Estimated by a model fitted to DFT

surrogate r2SCAN+rVV10 gives a KNdTe2(10-14) (R-3m)/Ca2Sn(100) (Pnma) stack a work of separation of 0.8 J/m2.